compound & method & remark & conduction band offset of the second layer with respect to the first layer [eV] \\
\hline
Y$_{0.5}$Bi$_{0.5}$GaO$_{3}$/K$_{0.5}$Na$_{0.5}$TaO$_{3}$ heterostructure on PbTiO$_{3}$(001) & an ML model of a dielectric-dependent hybrid + spin-orbit coupling & this method failed a lab check & -1.2 \\
β-Al$_{0.25}$In$_{0.5}$Ga$_{1.25}$O$_{3}$/β-Al$_{1.5}$In$_{0.5}$O$_{3}$ heterostructure on β-Al$_{1.5}$In$_{0.5}$O$_{3}$(010) & an ML model of a dielectric-dependent hybrid + spin-orbit coupling & this method failed a lab check & 1.1 \\